Learned estimates of DFT results for possibly hypothetical materials (not simulated directly).

Within ML-r²SCAN+U, Ni35Mn4GeO40 (space group P2) is found to have a shear modulus of 95 GPa.
Within ML-DFT (r2SCAN), Tm2O2(GeN2) (space group Cmce) (remark: without LO-TO splitting) is found to have a highest zone-center phonon frequency of 820 cm-1.
a-Zr0.64Ba0.36O1.64 was studied in ML-r²SCAN+rVV10 (remark: a learned potential made the glass), where its Young's modulus equals 80 GPa.
Within ML-DFT (r2SCAN), a neutral Sc vacancy in intermetallic ScCr (space group Cmcm) (Sc-rich) is found to have a formation energy of 2.46 eV.
Si0.03125Ge0.96875/AlSb on Zn0.4375Cd0.5625Se(110) was studied in ML-HSE06+SOC (remark: this method failed a lab check), where its electron barrier from the first layer into the second equals 0.69 eV.
Within ML-DFT (r2SCAN), mercury hafnium arsenide (HgHfAs2) (space group R-3m) is found to have a bulk modulus of 64 GPa.
Within ML-HSE06+D3, La4Te3S3 (space group R3m) is found to have a formation energy of -2.13 eV/atom.
Within ML-DFT (r2SCAN), a (20-1) slab of lithium samarium tungsten oxide (LiSmW2O8) (space group C2) (remark: 4f levels left out) is found to have an ionization energy of 7.74 eV.